Rb₂BiNpS₄ (space group P2/m) by ML-r²SCAN+rVV10 shifted to the HSE06 gap => optical anisotropy Δn (589 nm) 0.41
NdTi11O20 (space group P-1) by ML-r²SCAN+U shifted to the HSE06 gap => optical anisotropy Δn (589 nm) 0.55
holmium oxyfluoride (HoOF) (space group Pnma) by ML-r²SCAN shifted to the HSE06 gap => optical anisotropy Δn (589 nm) 0.047
Ba₂Li₉CaPtSe₁₂S₄ (space group P-1) by ML-r²SCAN+rVV10 shifted to the HSE06 gap => optical anisotropy Δn (589 nm) 0.78
Cs2LaAl3Te3O4 (space group I4/mmm) by ML-r²SCAN shifted to the HSE06 gap => optical anisotropy Δn (589 nm) 0.113
HgZn₃(TcS₃)₄ (space group R32) by ML-r²SCAN shifted to the HSE06 gap => optical anisotropy Δn (589 nm) 0.46
SrScCoFeO6 (space group Cm) by ML-r²SCAN+U shifted to the HSE06 gap => optical anisotropy Δn (589 nm) 0.40
C₉H₁₁ClAg₂O₁₀ (space group Cmcm) by ML-r²SCAN+rVV10 shifted to the HSE06 gap => optical anisotropy Δn (589 nm) 0.173
TlSbOCl4 (space group P21/c) by ML-r²SCAN+rVV10 shifted to the HSE06 gap => optical anisotropy Δn (589 nm) 0.056
Re4Xe3O10Cl14 (space group P-1) by ML-r²SCAN+rVV10 shifted to the HSE06 gap => optical anisotropy Δn (589 nm) 0.33
Tl₂CeNp₂S₆ (space group C2/m) by ML-r²SCAN+rVV10 shifted to the HSE06 gap => optical anisotropy Δn (589 nm) 0.59
CsYCr₂O₈ (space group P2/c) by ML-r²SCAN shifted to the HSE06 gap => optical anisotropy Δn (589 nm) 0.053
Zn₅CdS₆ (space group C2/m) by ML-r²SCAN shifted to the HSE06 gap => optical anisotropy Δn (589 nm) 0.0158
Na₂(NH₃)₃BO₃N₃ (space group Cmc2₁) by ML-r²SCAN+rVV10 shifted to the HSE06 gap => optical anisotropy Δn (589 nm) 0.121
Sr₃CrPu₂O₉ (space group P-3m1) by ML-r²SCAN shifted to the HSE06 gap => optical anisotropy Δn (589 nm) 0.32
FrSr₂F₅ (space group Imma) by ML-r²SCAN shifted to the HSE06 gap => optical anisotropy Δn (589 nm) 0.0064
K₄Pd(NbO₄)₂ (space group P-1) by ML-r²SCAN shifted to the HSE06 gap => optical anisotropy Δn (589 nm) 0.148
CsV3O6(SeO3)2 (space group P-3m1) by ML-r²SCAN shifted to the HSE06 gap => optical anisotropy Δn (589 nm) 0.221
Nb₃Co(PS₄)₂ (space group P-1) by ML-r²SCAN+U shifted to the HSE06 gap => optical anisotropy Δn (589 nm) 0.68
K2Re3Se6 (space group C2/c) by ML-r²SCAN shifted to the HSE06 gap => optical anisotropy Δn (589 nm) 0.224
KZrNi3B2Pd6F35 (space group P-1) by ML-r²SCAN+U shifted to the HSE06 gap => optical anisotropy Δn (589 nm) 0.28
RaNi₂(SbO₄)₂ (space group R-3) by ML-r²SCAN+U shifted to the HSE06 gap => optical anisotropy Δn (589 nm) 0.0244
K₈AlAg₄B₃H₂₄ (space group Pc) by ML-r²SCAN shifted to the HSE06 gap => optical anisotropy Δn (589 nm) 0.0112
CaCuLaS3 (space group Cmcm) by ML-r²SCAN shifted to the HSE06 gap => optical anisotropy Δn (589 nm) 0.094